Surrogate-model predictions

γ-Ni(111) on orthorhombic HfSi2(010) was studied in estimated r2SCAN+rVV10, where its work of separation W_sep equals 4.8 J/m².